formula & functional & remark & unrelaxed work of separation [J/m²] \\
\hline
Al$_{2}$O$_{3}$/crystalline CdW interface & ML-r2SCAN & a learned potential made the glass & 1.59 \\
FeIr on amorphous HfO2 & ML-r2SCAN & a learned potential made the glass & 2.16 \\
crystalline ScZrN2 on amorphous SiO2 & ML-r2SCAN & a learned potential made the glass & 1.31 \\
ZrO$_{2}$/Mn$_{3}$Hf interface & ML-r2SCAN & a learned potential made the glass & 3.73 \\
Al$_{2}$O$_{3}$/CoCr interface & ML-r2SCAN & a learned potential made the glass & 1.97 \\
HfSiO$_{4}$/Ga$_{3}$Ti interface & ML-r2SCAN & a learned potential made the glass & 0.57 \\
Sb3Si on amorphous Al2O3 with 4.5 O/nm² between them & ML-r2SCAN & a learned potential made the glass & 1.81 \\
HfO$_{2}$/crystalline Sc$_{3}$Hf interface & ML-r2SCAN & a learned potential made the glass & 4.42 \\
ZrO$_{2}$/largely disordered SbTc interface & ML-r2SCAN & a learned potential made the glass & 0.39 \\
Al$_{2}$O$_{3}$/largely disordered SiBa interface, with 7 interfacial O atoms per nm² & ML-r2SCAN & a learned potential made the glass & 2.23 \\
Al$_{2}$O$_{3}$/crystalline MoVN$_{2}$ interface, with 2 interfacial O atoms per nm² & ML-r2SCAN & a learned potential made the glass & 2.39 \\
SiO$_{2}$/ScTl interface & ML-r2SCAN & a learned potential made the glass & 1.20 \\
Al$_{2}$O$_{3}$/NbMg interface & ML-r2SCAN & a learned potential made the glass & 1.66 \\
ZrO$_{2}$/LuSn interface, with 7 interfacial O atoms per nm² & ML-r2SCAN & a learned potential made the glass & 3.95 \\
ZrO$_{2}$/Ti$_{3}$Tc interface & ML-r2SCAN & a learned potential made the glass & 4.18 \\
Mn3Ti on amorphous SiO2 & ML-r2SCAN & a learned potential made the glass & 2.28 \\
NiZn on amorphous HfO2 with 7 O/nm² between them & ML-r2SCAN & a learned potential made the glass & 3.25 \\
crystalline Ni3Ir on amorphous HfO2 & ML-r2SCAN & a learned potential made the glass & 1.59 \\
Al$_{2}$O$_{3}$/Be$_{3}$Tl interface, with 7 interfacial O atoms per nm² & ML-r2SCAN & a learned potential made the glass & 3.00 \\
HfO$_{2}$/TiZn interface & ML-r2SCAN & a learned potential made the glass & 2.67 \\
ZrO$_{2}$/W$_{3}$Cr interface & ML-r2SCAN & a learned potential made the glass & 3.16 \\
ZrO$_{2}$/crystalline HfVN$_{2}$ interface, with 4.5 interfacial O atoms per nm² & ML-r2SCAN & a learned potential made the glass & 4.79 \\
HfO$_{2}$/Ta$_{3}$Lu interface & ML-r2SCAN & a learned potential made the glass & 3.58 \\
Pd3Mo on amorphous SiO2 & ML-r2SCAN & a learned potential made the glass & 0.38 \\